ML-DFT (r2SCAN) gives a (201)-oriented Ti₅Rh₃ surface (P4/mmm, no. 123) a specific surface energy of 2.20 J/m².